# A fitted model's guesses for possibly hypothetical materials (not first-principles results)

interface of KTaO3 with SrxPb1−xHfO3 (x = 0.5), pseudomorphic on La0.5Bi0.5ScO3(001)
functional: an ML model of a dielectric-dependent hybrid + spin-orbit coupling
remark: this method failed a lab check
valence band offset of KTaO3 with respect to Sr0.5Pb0.5HfO3: -0.90 eV

rhombohedral Ti5Al2C3 (0001) on an orthorhombic Sr3SiO (010) substrate
functional: ML-r2SCAN+rVV10 with HSE06 band edges
remark: this method failed a lab check
electron Schottky barrier: 0.73 eV

KCu2Se2 (space group P-3m1)
functional: ML-DFT-r2SCAN
ħω_p: 2.60 eV

BaCuScTe2Se (space group Cmcm, #63), Br_Se defect
functional: ML-DFT-HSE06
remark: further charges may be stable
ε(+1/0) − Ev: 0.99 eV

tetragonal NbAs (001) on a cubic AgI (100) substrate
functional: ML-r2SCAN+rVV10 with HSE06 band edges
remark: this method failed a lab check
electron Schottky barrier: 0.78 eV

CaTiO3 (calcium titanium trioxide) (space group P2_1/c, #14)
functional: ML-DFT-r2SCAN
average lattice thermal conductivity κL at 300 K without isotope scattering (Boltzmann transport equation, r2SCAN): 3.7 W/m·K

KLi2BN2 (space group I4/mmm, #139), T = 300 K
functional: ML-DFT-r2SCAN
lattice contribution to thermal conductivity in the isotopically pure limit: 4.4 W/m·K

La3Y2Al10As15 (space group P63/mmc)
functional: ML-DFT-r2SCAN
remark: without LO-TO splitting
highest-frequency Γ mode without LO–TO splitting: 414 cm⁻¹

intermetallic Ca6MgAl3 (space group P2_1/m, #11)
functional: ML-DFT-r2SCAN
ħω_p: 1.90 eV

Sc8Zn2Cu2NiRhW8 (space group Cmmm, #65)
functional: ML-DFT-r2SCAN
ħω_p: 3.06 eV

Si (111) covered by Hf2Ga3, with segregated Cl
functional: ML-r2SCAN with HSE06 band edges
remark: this method failed a lab check
electron Schottky barrier: 0.40 eV

CdSe (000-1) covered by NiZn
functional: ML-DFT-r2SCAN
interface energy: 0.70 J/m²

Si (110) covered by MoAl5, with segregated B
functional: ML-r2SCAN with HSE06 band edges
remark: this method failed a lab check
electron Schottky barrier: 0.63 eV

intermetallic Mg2CrPt3Ga4 (space group P-4m2, #115)
functional: ML-DFT-r2SCAN
shear modulus G: 29.6 GPa

amorphous Ge8Sb14Te49Se29
functional: an ML model of a learned potential
density ρ: 5.30 g/cm^3

barium rhodium arsenide (Ba2Rh3As3) (space group Immm, #71)
functional: ML-DFT-r2SCAN
electron-phonon resistivity at 300 K: 73 μΩ cm

Ta3Co4B7 (space group Cmcm), (110) surface
functional: ML-DFT-r2SCAN
work function φ: 4.63 eV

iron tin germanide (Fe8Sn4Ge11) (space group Cmcm, #63)
functional: ML-DFT-PBEsol
shear modulus G: 77 GPa

cubic AlP (100)/cubic Xe (100)
functional: ML-r2SCAN+rVV10 with HSE06 band edges
valence band offset of AlP with respect to Xe: 2.40 eV

single-layer GaS on a Ru (10-10) electrode
functional: ML-r2SCAN+rVV10 with HSE06 band edges
remark: this method failed a lab check
electron Schottky barrier: 0.90 eV

KNa5Ru2C6SO18 (space group Pc, #7)
functional: ML-DFT-r2SCAN
electronic part of the relative permittivity (εel): 2.78

MgP2O6N2H6 (space group P2_1/c, #14)
functional: ML-r2SCAN+rVV10
estimated E_gap: 5.94 eV

Bi2SSe2 (space group P-3c1)
functional: ML-r2SCAN+D4
shear modulus G: 16.6 GPa

a-Al2O3–ZrO2–HfO2 (25 mol% Al2O3, 37.5 mol% ZrO2, 37.5 mol% HfO2)
functional: ML-r2SCAN with HSE06's shift
remark: a learned potential made the glass; this method failed a lab check
estimated Tauc gap: 5.42 eV